{"formula": "amorphous P₁₄Sb₂₀Se₆₆", "xc": "ML-r2SCAN with HSE06's shift", "remark": "a learned potential made the glass; this method failed a lab check", "predicted Tauc gap [eV]": 1.42}